Machine-learning estimates, not calculations

[ML-predicted HSE06] wurtzite AlN, C_N-Na_i complex (remark: shallow levels aren't counted): thermodynamic +1/0 level above the valence band = 1.18 eV
[surrogate HSE06] corundum (Al2O3), complex of a single Sn atom replacing Al and Sn at a site normally held by Al at nearest-neighbour separation (remark: shallow levels aren't counted): transition level above valence band (+2/0) = 5.11 eV
[ML-HSE06] monoclinic ZrO2, substitutional niobium on the zirconium sublattice paired with an extra, interstitial manganese atom (remark: shallow levels aren't counted): ε(-1/-2) above the valence band maximum = 4.85 eV
[ML-HSE06] monoclinic HfO2, Ba on Hf's site next to Fe on Hf's site: neutral-state association energy = 1.2 eV
[ML-estimated HSE06] silicon, Bi_Si-Cl_i pair: binding energy with the Fermi level at the conduction band's bottom = 0.58 eV
[estimated HSE06] MgO in Fm-3m, diffusing Fe interstitials in charge state +1, rock-salt: long-range migration barrier = 0.26 eV
[estimated r2SCAN] α-quartz SiO2, diffusing N interstitials in charge state +1: energy barrier for diffusion (excluding formation) = 1.36 eV
[ML-estimated HSE06] zinc-blende GaP, Ta_Ga-H_i pair: binding energy associated with Ta_Ga(0) + H_i(+1) → Ta_Ga–H_i(+1) = 1.15 eV